# Approximate values from a learned model for possibly hypothetical materials

ML-r2SCAN with HSE06 band edges predicts that a N substitutional on Te in Cu2ZnSiTeS3 [Cm] (remark: further charges may be stable) has a transition level above valence band (0/-1) of 0.1 eV. ML-r2SCAN+rVV10 with HSE06 band edges predicts that a Cd-on-Sb antisite defect in CdZrSb2 [I-42d] (remark: further charges may be stable) has a transition level above valence band (0/-1) of 0.8 eV. ML-DD-RSH-CAM gives a missing P atom in In7BP8 [F-43m] (remark: further charges may be stable) a transition level above valence band (0/-1) of 1.1 eV. ML-r2SCAN with HSE06 band edges predicts that a Sc substitutional on Hf in hafnium titanate [P2/c] (remark: further charges may be stable) has a transition level above valence band (0/-1) of 0.8 eV. ML-r2SCAN+rVV10 with HSE06 band edges gives a Na-on-Sn antisite defect in Na3Li2Sn5O10 [Ima2] (remark: further charges may be stable) a transition level above valence band (0/-1) of 0.7 eV. ML-r2SCAN with HSE06 band edges gives a Li substitutional on Sr in Ba2SrO3 [Fddd] (remark: further charges may be stable) a transition level above valence band (0/-1) of 0.6 eV. ML-HSE gives a Li substitutional on Ca in Sr3CaSi2 [Ibam] (remark: further charges may be stable) a transition level above valence band (0/-1) of 0.0 eV. ML-r2SCAN with HSE06 band edges gives a F substitutional on O in rubidium dihydrogen phosphite [P21/c] (remark: further charges may be stable) a transition level above valence band (0/-1) of 4.6 eV. ML-r2SCAN with HSE06 band edges gives a W substitutional on Tc in potassium pertechnetate [I41/a] (remark: further charges may be stable) a transition level above valence band (0/-1) of 2.5 eV. ML-r2SCAN with HSE06 band edges gives a missing Ge atom in Ag2BeGeS4 [I-4] (remark: further charges may be stable) a transition level above valence band (0/-1) of 1.5 eV. ML-r2SCAN+rVV10 with HSE06 band edges gives a Ti substitutional on Pr in LiPrTe2 [Fd-3m] (remark: further charges may be stable; 4f levels left out) a transition level above valence band (0/-1) of 1.1 eV. ML-DD-RSH-CAM predicts that a missing S atom in AgBS2 [I-42d] (remark: further charges may be stable) has a transition level above valence band (0/-1) of 2.2 eV.